Neural-network predictions for possibly hypothetical materials (not calculations):

Crystal  Symmetry  Theory  Shear modulus [GPa]
lithium chromium vanadium sulfide (Li3CrV4S8)  C2/m  ML-r²SCAN+U  50
C14H16ClNO2  P2_1  ML-r2SCAN  4.70